ML-r2SCAN meta-GGA predicts that Be3Si3O6N2 (space group R3) has a shear modulus of 104 GPa.